Regarding Cs3Sb0.49Bi1.51Cl9, its ML-estimated elastic stiffness constant C44 is 11 GPa.